Surrogate-model predictions for possibly hypothetical materials (not simulated directly)

ML-r²SCAN run on Hf2Ru3 (I4/mmm) finished: bulk modulus = 217 GPa
ML-r2SCAN+rVV10 run on MgTl6Pb2I2Cl10 (P-1) finished: hole effective mass = 1.00 mₑ
ML-r²SCAN run on CrTa3B4 (Imm2) finished: bulk modulus = 289 GPa
ML-r²SCAN run on ordered Ga0.5Al0.5LaO3 (P2_1/c) finished: formation energy from the elements = -3.30 eV atom⁻¹